Estimates, from a fitted model

The ML-estimated low-frequency dielectric constant of Ba3Zn0.3Mg0.7Nb2O9 is on the order of 29.9.

The ML-estimated low-frequency dielectric constant of K7Ti10B3O28 is on the order of 41.3.

The ML-estimated low-frequency dielectric constant of Cd0.99Mn0.01F2 is on the order of 9.1.

The ML-estimated low-frequency dielectric constant of NaMoBiWO8 is on the order of 26.9.

The ML-estimated low-frequency dielectric constant of Ni3P2S8 is on the order of 7.8.

The ML-estimated low-frequency dielectric constant of Tm2ZnPbO6 is on the order of 17.3.

The ML-estimated low-frequency dielectric constant of Sn3MnNb2O9 is on the order of 26.7.

The ML-estimated low-frequency dielectric constant of Zr3Ti1.96Ce0.04Pb5O15 is on the order of 180.

The ML-estimated low-frequency dielectric constant of Rb2Fe7H5O14 is on the order of 12.4.

The ML-estimated low-frequency dielectric constant of Yb2W2O7 is on the order of 23.2.